{"compound": "PbO(001)–Ni(111) interface", "method": "ML-r2SCAN+rVV10 with HSE06 band edges", "n-type Schottky barrier [eV]": 0.7}
{"compound": "Li3PO4(010)–V(110) interface", "method": "ML-r2SCAN+rVV10 with HSE06 band edges", "n-type Schottky barrier [eV]": 3.2}